# Approximate values from a learned model for real and hypothetical materials

* Zn–Ge–In–O glass (29.6 at.% Zn, 11.8 at.% Ge, 2.2 at.% In and 56.4 at.% O): ML-r2SCAN+rVV10 (remark: a learned potential made the glass) volumetric mass density 5.3 g cm⁻³